# Estimates from a network trained on simulations for materials that may not exist

crystal, method, remark, electron barrier [eV]
TiAl on β-Ga2O3(100), ML-r²SCAN with HSE06 band edges, this method failed a lab check, 0.01
ZrPt3 on GaN(0001), ML-r²SCAN with HSE06 band edges, this method failed a lab check, 1.32
Nb3Ge contact on GaAs(001), ML-r²SCAN with HSE06 band edges, this method failed a lab check, 0.63
Rh on 3C-SiC(110), ML-r²SCAN with HSE06 band edges, this method failed a lab check, 0.82
WB on diamond(110), ML-r²SCAN with HSE06 band edges, this method failed a lab check, 4.48
ScAl3 on AlSb(001), ML-r²SCAN with HSE06 band edges, this method failed a lab check, 0.80
YPt3 contact on CdTe(001), ML-r²SCAN with HSE06 band edges, this method failed a lab check, 0.31
La3Se4 on AlGaN2(000-1), ML-r²SCAN with HSE06 band edges, this method failed a lab check, 2.18
CaGe contact on Ge(001), ML-r²SCAN with HSE06 band edges, this method failed a lab check, 0.49
PtBi2 on Si(111), ML-r²SCAN with HSE06 band edges, this method failed a lab check, 0.71
TaSi2 on GaSb(110), ML-r²SCAN with HSE06 band edges, this method failed a lab check, 0.32
NbB contact on GaN(10-10), ML-r²SCAN with HSE06 band edges, this method failed a lab check, 0.88
LaZn5 contact on c-BN(001), ML-r²SCAN with HSE06 band edges, this method failed a lab check, 3.31
HfRh contact on β-Ga2O3(100), ML-r²SCAN with HSE06 band edges, this method failed a lab check, 0.14
TiFe contact on H-terminated diamond(111), ML-r²SCAN with HSE06 band edges, this method failed a lab check, 4.41
YPb2 contact on GaN(000-1), ML-r²SCAN with HSE06 band edges, this method failed a lab check, 0.60
MgLa contact on GaP(110), ML-r²SCAN with HSE06 band edges, this method failed a lab check, 1.14
NbPt2 contact on diamond(001), ML-r²SCAN with HSE06 band edges, this method failed a lab check, 4.23
ScCu2Ga contact on GaN(000-1), ML-r²SCAN with HSE06 band edges, this method failed a lab check, 0.53
La3Sn7 contact on BP(110), ML-r²SCAN with HSE06 band edges, this method failed a lab check, 1.44
"TiNi2Ga contact on Si(001), with segregated Be", ML-r²SCAN with HSE06 band edges, this method failed a lab check, 0.40
FeNi contact on ZnTe(001), ML-r²SCAN with HSE06 band edges, this method failed a lab check, 1.39
Nb3Pb contact on ZnO(0001), ML-r²SCAN with HSE06 band edges, this method failed a lab check, -0.62
LaTe contact on GaP(001), ML-r²SCAN with HSE06 band edges, this method failed a lab check, 1.08